These calculated values have been blurred a little, so none is exact.

Method: approximate r2SCAN+rVV10; property: work of separation; structure: a film of cubic PrPt$_2$(110) on cubic ZnS(110) (remark: this method failed a lab check: work of separation); value: 1.5 J/m².
Method: approximate r²SCAN; property: vacancy formation energy; structure: the ruthenium–vacancy pair moving on the titanium sublattice in hcp Ti (P6$_3$/mmc, #194); value: 2.35 eV.
The metastable transition level below conduction band (0/-1) for a zirconium-on-scandium substitution in cubic Sc$_2$O$_3$ (Ia-3, #206), according to approximate HSE, is about 0.05 eV.
If you need the transition level below conduction band (+2/0) for Hf on La's site next to Hf on La's site in hexagonal La2O3 (P-3m1), approximate HSE gives 0.60 eV.
Question: For the nitrogen-nitrogen pair (N$_\text{As}$–N$_\text{As}$) in zinc-blende GaAs (F-43m, #216), what is the binding energy (positive if they attract) (N_As(0) + N_As(0) → N_As–N_As(0)) in approximate r²SCAN? Answer: -0.45 eV.
Using approximate r2SCAN+rVV10 with HSE06 band edges, we find that the hole barrier from the lower sheet into the upper for 1L-BiOCl/1L-Mg(OH)$_2$ (remark: unreliable, as it has next to no gap; this method failed a lab check: barrier for holes) is 2.28 eV.
For Ti migration by the interstitial mechanism in HfSiO4 (I41/amd, zircon-type, charge +4) (remark: r2SCAN's barrier changed by +0.55 eV from the smaller supercell to the larger, so it may not be converged in the cell's size), approximate r²SCAN gives the migration barrier (along [0 0 1]) as about 0.8 eV.
The approximate HSE06 with spin–orbit coupling shift of the electron barrier for a-Mo$_{0.33}$Si$_{0.67}$/Si interface model 4 with Sb_Si in plane 2 (site 1, 4 Si in the first shell) is about -0.34 eV.
Checked the approximate HSE migration barrier (along [1 0 0]) for migration of the germanium interstitial in ordered ferroelectric HfZrO$_4$ (Pc, #7, net charge +4) and got about 2.68 eV.
The predicted segregation energy from the bulk for a-Ti$_{0.50}$Si$_{0.50}$/Si interface model 1 with In_Si in plane 3 (site 2, 4 Si in the first shell), using approximate HSE06 with spin–orbit coupling, is about -0.60 eV.
